Surrogate-model predictions

monoclinic HfO2 [P2_1/c], In on the Hf site paired with an interstitial Ni atom
functional: surrogate HSE06
binding energy (isolated defects minus complex) for In_Hf′ + Ni_i^•• ⇌ (In_Hf-Ni_i)^•: 0.82 eV

ZnO, H_i diffusion, 1- charge state
functional: ML-predicted r2SCAN
migration barrier: 1.2 eV

zinc-blende BAs [F-43m], Zr_i diffusion, 2+ charge state
functional: ML-predicted r2SCAN
migration barrier: 2.47 eV

HfSiO4 [I41/amd], B on Hf's site next to In on Hf's site
functional: ML-estimated HSE06
remark: shallow levels aren't counted
(+/0) thermodynamic transition level below the conduction band edge: 6.75 eV

zinc-blende SiGe [F-43m], B on Ge's site next to Bi on Si's site, an ordered alloy
functional: ML-HSE06
binding energy (isolated defects minus complex) for B_Ge′ + Bi_Si^• ⇌ (B_Ge-Bi_Si)^×: 0.59 eV

CuAu-I ordered InGaAs2 [P-4m2], Ca on the Ga site paired with Mo on the In site, chemically ordered alloy
functional: surrogate HSE06
binding energy (isolated defects minus complex) for Ca_Ga′ + Mo_In^• ⇌ (Ca_Ga-Mo_In)^×: 0.35 eV

hexagonal La2O3 [P-3m1], I on the O site paired with an O vacancy
functional: ML-HSE06
binding energy (isolated defects minus complex) for Fermi level in the middle of the gap: 0.72 eV

monoclinic Ga2O3, B on the Ga site paired with Ge on the Ga site
functional: ML-HSE06
binding energy (isolated defects minus complex) for B_Ga^× + Ge_Ga^• ⇌ (B_Ga-Ge_Ga)^•: 0.08 eV